* HfSi2O6 [Pnma]: ML-HSE06 static k value 8.6
* B1 Ba1 Bi1 O4 [No. 186]: ML-r2SCAN me* 0.86 mₑ
* amorphous Si45Mg29Al26 oxide: an ML model of a learned potential volumetric mass density 2.57 g cm⁻³
* non-crystalline La₀.₅₅Ga₀.₂₈Sn₀.₁₇O₁.₅₈₅: ML-r2SCAN+rVV10 (remark: a learned potential made the glass) Young modulus 89 GPa
* non-crystalline Nb₀.₇₇Sn₀.₁₆Ga₀.₀₄Mg₀.₀₃O₂.₃₃: ML-r2SCAN+rVV10 (remark: a learned potential made the glass) volumetric mass density 4.56 g cm⁻³
* Mo (111) contact to ZnSb₂O₆ (100): ML-r2SCAN+rVV10 with HSE06 band edges (remark: this method failed a lab check) φBn -0.49 eV
* Rb1 S4 Tm1 W1 [No. 174], neutral sulfur vacancy, under sulfur-rich conditions: ML-r2SCAN+rVV10 E_f 3.58 eV
* Ag3 Mn2 Nb1 [No. 123]: ML-r2SCAN ΔHf 0.07 eV/atom
* (011̄2) Al3 C6 P12 Zr13 surface [No. 146]: an ML model of the study of adsorption in HSE06+D4 (starting from r2SCAN's structures) HSE06+D4 adsorption energy of hydrogen -0.89 eV
* Ca3 Ga2 O6 [No. 139], neutral oxygen vacancy, under oxygen-rich conditions: ML-r2SCAN E_f 4.60 eV
* In0.5Al0.5As/InAs0.8125Sb0.1875 on GaAs(001): ML-HSE06 with spin–orbit coupling (remark: this method failed a lab check) hole barrier from the first layer into the second layer -0.73 eV
* As2 Ca3 O8 [No. 166], calcium vacancy, Δμ at the growth limit of lowest defect ΔHf: ML-r2SCAN with HSE06 band edges (remark: further charges may be stable) formation energy (EF = Eg/2) -0.15 eV